Formula, Space group, System, Theory, E_form [eV]
Ru₃TaSc₂, Cmmm, "neutral vacant scandium site (VSc), Sc-rich", ML-r2SCAN, 4.46